crystal  theory  remark  electron barrier [eV]
orthorhombic La3TaO7(001) covered by cubic V3Si(100)  ML-r²SCAN+rVV10 with HSE06 band edges  this method failed a lab check  1.2
Fd-3m ScNi2(110) on F-43m NdPdBi(110)  ML-r²SCAN+rVV10 with HSE06 band edges  this method failed a lab check; 4f levels left out  0.3
tetragonal LuVO4(100) covered by rhombohedral Pt3Te4(0001)  ML-r²SCAN+rVV10 with HSE06 band edges  this method failed a lab check  0.7
tetragonal NiSi3P4(100) covered by tetragonal FePt(001)  ML-r²SCAN+rVV10 with HSE06 band edges  this method failed a lab check  0.6
Cmcm Fe3Al2Si4(001) on P21/m HfS3(001)  ML-r²SCAN+rVV10 with HSE06 band edges  this method failed a lab check  0.2
Pm-3m Pd3Sn(111) on Pnma P2O5(100)  ML-r²SCAN+rVV10 with HSE06 band edges  this method failed a lab check  1.0
cubic LaAlO3(110) covered by face-centered cubic Rh(111)  ML-r²SCAN+rVV10 with HSE06 band edges  this method failed a lab check  1.6
rhombohedral CuGaO2(01-12) covered by tetragonal Pt2Si(112)  ML-r²SCAN+rVV10 with HSE06 band edges  this method failed a lab check  1.2
tetragonal Sr3Ti2O7(001) covered by hexagonal Mg(0001)  ML-r²SCAN+rVV10 with HSE06 band edges  this method failed a lab check  0.1
Cmcm ZrSi(001) on Fm-3m GeTe(100)  ML-r²SCAN+rVV10 with HSE06 band edges  this method failed a lab check  0.3
B1 MgO(100) covered by trigonal Ag2F(10-10)  ML-r²SCAN+rVV10 with HSE06 band edges  this method failed a lab check  4.5
orthorhombic In4Se3(010) covered by orthorhombic CrB(010)  ML-r²SCAN+rVV10 with HSE06 band edges  this method failed a lab check  0.1
P63/mmc Hf(0001) on P21 HfZrO4(001) [ferroelectric hafnia (100)]  ML-r²SCAN+rVV10 with HSE06 band edges  this method failed a lab check  1.1
cubic LiBr(100) covered by hexagonal Zn(0001), coincidence cell 2  ML-r²SCAN+rVV10 with HSE06 band edges  this method failed a lab check  3.0
tetragonal ZnSnP2(100) covered by hcp Er(10-10)  ML-r²SCAN+rVV10 with HSE06 band edges  this method failed a lab check; 4f levels left out  0.8
cubic KBr(100) covered by hexagonal YSi2(10-10)  ML-r²SCAN+rVV10 with HSE06 band edges  this method failed a lab check  2.7
C2/m NbTe2(20-1) on P21/c TaON(100)  ML-r²SCAN+rVV10 with HSE06 band edges  this method failed a lab check  0.6
cubic BaF2(111) covered by trigonal Co2AlSi2(0001), coincidence cell 2  ML-r²SCAN+rVV10 with HSE06 band edges  this method failed a lab check  2.7
orthorhombic Sb2Se3(100) covered by α-Tl(0001)  ML-r²SCAN+rVV10 with HSE06 band edges  this method failed a lab check  0.1
Pm-3m SmRh(100) on Imma SiB3(100)  ML-r²SCAN+rVV10 with HSE06 band edges  this method failed a lab check; 4f levels left out  0.8
antiferroelectric PbZrO3(001) covered by cubic NbN(100)  ML-r²SCAN+rVV10 with HSE06 band edges  this method failed a lab check  0.1
Pbcn W2C(010) on I4/mmm Sr4As2O(001)  ML-r²SCAN+rVV10 with HSE06 band edges  this method failed a lab check  0.3
rhombohedral RbTmO2(0001) covered by rhombohedral Bi(01-12)  ML-r²SCAN+rVV10 with HSE06 band edges  this method failed a lab check; 4f levels left out  4.4
monoclinic Nb2O5(001) covered by Cu3Au-type NbIr3(110)  ML-r²SCAN+rVV10 with HSE06 band edges  this method failed a lab check  0.6